cubic Mg₃O₄Ra [No. 205] by ML-DFT (r2SCAN) => birefringence 0.00